Surrogate-model predictions

surrogate HSE06 run on molybdenite (MoS2) (P63/mmc), Ba_Mo-Sc_Mo complex finished: binding energy of the neutral pair = 1.22 eV
ML-estimated r2SCAN run on YOF (R-3m), Mn migration by the interstitial mechanism, rhombohedral, charge +2 finished: kinetic barrier to long-range diffusion = 2.1 eV
ML-HSE06 run on wurtzite ZnO (P63mc), Li_Zn-Sb_Zn pair (remark: shallow levels aren't counted) finished: E(+1/0) − E_VBM = 2.14 eV
ML-predicted HSE06 run on Si-I, complex of an extra, interstitial lithium atom and a Si_i interstitial (remark: shallow levels aren't counted) finished: location of ε(+1/0) above the valence band edge = 0.6 eV
estimated HSE06 run on tetragonal ZrO2, Ru interstitial, q = +3 finished: diffusion barrier = 2.48 eV
estimated HSE06 run on monoclinic HfO2 (P21/c), nearest-neighbor pair of a Na_i interstitial and Si at a Hf site (remark: shallow levels aren't counted) finished: energy of the 0/-1 transition above the valence band top = 4.71 eV
ML-predicted HSE06 run on α-quartz SiO2 (P3221), P occupying one Si site with interstitial C as its nearest neighbour finished: energy gain upon P_Si(+1) + C_i(0) → P_Si–C_i(+1) = 0.7 eV
surrogate HSE06 run on HfZrO4 (Pc), complex of In on the Hf site and La at a Hf site, an ordered alloy finished: stabilization energy of the pair in In_Hf(0) + La_Hf(0) → In_Hf–La_Hf(0) = 0.93 eV
ML-estimated HSE06 run on LaAlO3 (R-3c), Sc interstitial, q = +3, rhombohedral finished: migration barrier = 1.82 eV
ML-estimated r2SCAN run on bixbyite Y2O3, Mn interstitial in the +1 charge state finished: rate-limiting migration barrier = 0.76 eV
estimated HSE06 run on β-Ga2O3, Nb on Ga's site next to P on Ga's site finished: binding energy for E_F pinned at mid-gap = -0.99 eV
ML-predicted r2SCAN run on WSe2 (P63/mmc), Si on interstitial sites carrying total charge +2, bulk 2H finished: diffusion barrier = 1.27 eV
ML-HSE06 run on beta-SiC, nearest-neighbour configuration of the Be-on-Si substitution and Na at an interstitial site finished: stabilization energy of the pair in Be_Si(-1) + Na_i(+1) → Be_Si–Na_i(0) = 1.1 eV
surrogate r2SCAN run on orthorhombic Si2N2O, Ta_i with charge +1 finished: activation energy for migration = 0.93 eV
ML-HSE06 run on zinc-blende ZnSe, Se vacancy immediately neighbouring substitutional P on the Zn site finished: neutral binding energy = 0.36 eV
surrogate HSE06 run on β-Si3N4 (P63/m), In at a site normally held by Si paired with one Na atom in place of a host Si atom at nearest-neighbour distance finished: binding energy (positive if they attract) (In_Si(-1) + Na_Si(-3) → In_Si–Na_Si(-4)) = -1.57 eV
surrogate HSE06 run on w-AlN, nearest-neighbour pair of substitutional Li on the Al site and the Fe-on-Al substitution finished: defect-pair binding energy for Fe_Al(0) + Li_Al(-1) → Fe_Al–Li_Al(-1) = 0.36 eV
ML-estimated HSE06 run on MgO (Fm-3m), S migration by the interstitial mechanism, rock-salt, charge -2 finished: migration barrier = 1.85 eV
ML-predicted HSE06 run on bixbyite In2O3, As on In's site next to Ca on In's site finished: neutral complex dissociation energy = 2.47 eV
estimated HSE06 run on wurtzite BeO, nearest-neighbor pair of interstitial Fe and In replacing a Be atom finished: binding energy (positive if they attract) (In_Be(+1) + Fe_i(+3) → In_Be–Fe_i(+4)) = -2.1 eV
surrogate HSE06 run on alpha-GaN, N interstitial as a nearest neighbour of P at a site normally held by Ga finished: fixed-charge binding energy (q = -1) = 2.53 eV
estimated HSE06 run on zinc-blende SiGe (F-43m), single F interstitial with interstitial N as its nearest neighbour, an ordered alloy (remark: shallow levels aren't counted) finished: distance of the 0/-2 level below the conduction band = 0.12 eV
ML-estimated HSE06 run on crystalline InGaZnO4, with Ga and Zn ordered in rows, P_Zn-Ta_Ga complex finished: binding energy (positive if they attract) (P_Zn(+1) + Ta_Ga(+2) + 2 e⁻ → P_Zn–Ta_Ga(+1)) = -0.15 eV
surrogate HSE06 run on AlAs, Si(i)(-2), zinc-blende finished: activation energy for migration = 0.99 eV